Formula & Functional & Valence band discontinuity ΔEv (positive if higher in the film) [eV] \\
\hline
C2/m BiS2(10-1) on Fd-3m Si(111), fit 3 & ML-r2SCAN+rVV10 with HSE06 band edges & -0.36 \\
SrZrO3(010) (Pnma) on V2MoO8(010) (Cmm2) & ML-r2SCAN+rVV10 with HSE06 band edges & -0.27 \\